| Crystal | Space group | Functional | Modulus of elasticity in tension [GPa] |
|---|---|---|---|
| Rh-Cu-Sn compound RhCuSn4 | I4_1/amd | ML-DFT (r2SCAN) | 80 |
| strontium platinum antimonide (Sr2PtSb3) | Pmm2 | ML-DFT (r2SCAN) | 33.7 |
| Zr-Pt-Zn compound Zr6PtZn5 | Immm | ML-DFT (r2SCAN) | 102 |
| La-Mg-Cr-Pt compound La10Mg2Cr3Pt5 | Pm-3n | ML-DFT (r2SCAN) | 58 |